Surrogate-model predictions

Task: estimate the surrogate HSE06 result for F occupying one C site next to one Al atom in place of a host C atom in C (space group Fd-3m).
Answer: energy gain upon Al_C(-1) + F_C(-1) → Al_C–F_C(-2) 3.39 eV